Estimates for ideal, clean interfaces

Task: estimate the estimated r2SCAN+rVV10 result for K$_2$Se$_3$(110) grown on cubic ZnS(111)B.
Answer: work of separation 0.76 J/m²

Q: What does estimated r2SCAN+rVV10 give for Fe$_3$Si(110) grown on Au$_2$O$_3$(110) (remark: this method failed a lab check: work of separation)?
A: The work of separation is 4.9 J/m².

Q: What does estimated r2SCAN+rVV10 give for Fm-3m Ni(111) on Pm-3m SrHg(100)?
A: The work of separation is 2.49 J/m².

Q: What does estimated r2SCAN+rVV10 give for A15 W(100) grown on Zn$_3$Mo$_2$O$_9$(101) (remark: this method failed a lab check: work of separation)?
A: The work of separation is 2.03 J/m².

Task: estimate the estimated r2SCAN+rVV10 result for Pnma IrGe(101) on P-3m1 MgI2(0001) (remark: this method failed a lab check: work of separation).
Answer: work of separation 0.32 J/m²

Task: estimate the estimated r2SCAN+rVV10 result for ScAl$_3$(110) grown on Ag(111).
Answer: work of separation 2 J/m²

Q: What does estimated r2SCAN+rVV10 give for P-3m1 Ti2O(0001) on P-3m1 MgBr2(0001) (remark: this method failed a lab check: work of separation)?
A: The work of separation is 0.38 J/m².

Task: estimate the estimated r2SCAN+rVV10 result for MgSc$_2$S$_4$(110) grown on Ga$_2$Se$_3$(010).
Answer: work of separation 0.67 J/m²

Q: What does estimated r2SCAN+rVV10 give for body-centered cubic W(100) grown on Nb$_2$C(100)?
A: The work of separation is 5.86 J/m².

Q: What does estimated r2SCAN+rVV10 give for LaZn(110) grown on MgAg(110)?
A: The work of separation is 1.77 J/m².

Task: estimate the estimated r2SCAN+rVV10 result for Nb$_3$S$_4$(10$\bar{1}$0) grown on rhombohedral BaTiO$_3$(11$\bar{2}$0) (remark: this method failed a lab check: work of separation).
Answer: work of separation 1.37 J/m²

Q: What does estimated r2SCAN+rVV10 give for Pm-3m TbMg(100) on Fm-3m NaCl(100) (remark: this method failed a lab check: work of separation)?
A: The work of separation is 0.85 J/m².